BiN₃O₁₈V₃Y (P1̄, triclinic); ML-r2SCAN+rVV10; shear modulus 18.3 GPa